Estimated by a model fitted to DFT

crystal & functional & remark & W$_{sep}$ [J/m²] \\
\hline
YIr$_2$(110) deposited on Cu$_2$SnTe$_3$(010) & ML-r2SCAN+rVV10 & - & 2.39 \\
Ti$_3$Al(10-10) deposited on BaPd(010) & ML-r2SCAN+rVV10 & - & 1.87 \\
hexagonal C(0001) deposited on Cu$_6$Sn$_5$(001) & ML-r2SCAN+rVV10 & - & 0.39 \\
Pm-3m MgAu(111) on P4/mmm MnIr(101) & ML-r2SCAN+rVV10 & - & 2.65 \\
IrO$_2$(110) deposited on Ag(110) & ML-r2SCAN+rVV10 & - & 1.78 \\
I4/mmm WSi2(110) on F-43m AlP(100) & ML-r2SCAN+rVV10 & this method failed a lab check: work of separation & 2.01 \\
YTaO$_4$(010) deposited on NaCl(100) & ML-r2SCAN+rVV10 & - & 0.44 \\
Pnnm Pd2B(101) on Pnnm FeP2(001) & ML-r2SCAN+rVV10 & this method failed a lab check: work of separation & 3.03 \\